Machine-learning estimates, not calculations

Task: estimate the ML-predicted HSE06 hybrid DFT result for a nearest-neighbor Zn$_{Hf}$–Va$_{Si}$ pair in hafnon (hafnium(IV) silicate) (remark: shallow levels aren't counted).
Answer: transition level above valence band (-3/-6) 3.65 eV